Estimates, from a fitted model

ML-estimated volume per atom [Å³]
SrGe2Os2, 19.11
Na7CuC7IN2 [P-1], 18.12
Sm3GaAs, 26.4
VCoC2S3F5, 16.38
CaAl2F8, 12.82
LiCo4O8, 10.46
Rb1.6Cs0.4Ca2S3O12, 15.72
DySeF [P4/nmm], 18.69
KIO2Cl2, 23.5
Na3MgC2BrN6, 15.36
V3Cu2H5Ru5N2O12 [Pna21], 10.64
HoH12Cl3O5.94S0.06, 11.20
RbHSb2Mn2O9, 12.84
Ba3InSe4Br, 31.5
BaOs4P12, 15.94
Ca0.5Eu0.5SnO3 [Pnma], 12.89
VCd, 16.93
CaSnF6, 17.77
Cu2MnSiTe4, 26.6
ScNi10Ge2, 11.82
Mn0.38Co2.62Sn, 13.28
NiGeI6, 36.5
Rb4Ta4Be3Zn3O18, 13.84
AuSeF7, 15.58